1. GaP0.4375As0.5625/In0.1875Al0.6875Ga0.125P interface, pseudomorphic on Ge(110): ML-HSE06 + spin-orbit coupling (remark: this method failed a lab check) conduction band offset of In0.1875Al0.6875Ga0.125P with respect to GaAs0.5625P0.4375 -0.12 eV